Rough figures, taken from calculations and perturbed at random.

For a nearest-neighbor Sn(Si)–N(O) pair in alpha-quartz SiO2, the binding energy E_b (neutral defects, > 0 is attractive) at the approximate hybrid DFT (HSE06) level of theory is about 0.63 eV.
The value we adopt for the approximate hybrid DFT (HSE06) binding energy E_b (neutral defects, > 0 is attractive) of N on O's site next to interstitial H in monoclinic HfO2 (P21/c) is 5.0 eV.
With exchange and correlation described by approximate hybrid DFT (HSE06), the binding energy E_b (neutral defects, > 0 is attractive) for a nearest-neighbor V(Te)–Cl(Te) pair in zinc-blende ZnTe (remark: Cl_Te–v_Te(0) can rearrange into a lower defect; the host may rearrange around Cl_Te–v_Te(0); v_Te can rearrange into a lower defect) is 0.8 eV.
For a nearest-neighbor V(O)–Y(Ti) pair in anatase (TiO2) (remark: Y_Ti–v_O(+1) is lower with its parts further apart), we find the approximate hybrid DFT (HSE06) binding energy E_b (neutral defects, > 0 is attractive) to be 2.51 eV.
Method: approximate hybrid DFT (HSE06); property: binding energy E_b (neutral defects, > 0 is attractive); structure: a nearest-neighbor H(i)–C(As) pair in CuAu-type InGaAs2 (modeled as an ordered alloy); value: about 1.9 eV.
The binding energy E_b (neutral defects, > 0 is attractive) obtained with approximate hybrid DFT (HSE06) for a nearest-neighbor N(O)–In(Sn) pair in α-SnO is about -0.1 eV.
According to approximate hybrid DFT (HSE06), the binding energy E_b (neutral defects, > 0 is attractive) for a nearest-neighbor Li(i)–Mg(Zn) pair in zincite (ZnO) equals about -0.02 eV.
Turning to a nearest-neighbor Cd(In)–Be(In) pair in zinc-blende InP (#216) (remark: the host may rearrange around Be_In–Cd_In(0)), the approximate hybrid DFT (HSE06) binding energy E_b (neutral defects, > 0 is attractive) amounts to about 0.79 eV.
The value we adopt for the approximate hybrid DFT (HSE06) binding energy E_b (neutral defects, > 0 is attractive) of Sc on Mg's site next to Ti on Mg's site in MgO (Fm-3m) is about 0.88 eV.
If approximate hybrid DFT (HSE06) is used for a nearest-neighbor Li(Zn)–Hf(In) pair in InGaZnO4 (#10, modeled as an ordered alloy), the resulting binding energy E_b (neutral defects, > 0 is attractive) is about 2.54 eV.
For reference, the approximate hybrid DFT (HSE06) binding energy E_b (neutral defects, > 0 is attractive) for Sr on Hf's site next to Y on Zr's site in HfZrO4 (Pc, an ordered alloy) (remark: the host may rearrange around Sr_Hf–Y_Zr(0)) is 0.3 eV.
The approximate hybrid DFT (HSE06) data give the binding energy E_b (neutral defects, > 0 is attractive) for interstitial H next to interstitial H in θ-Al2O3 (C2/m) as about 3.62 eV.
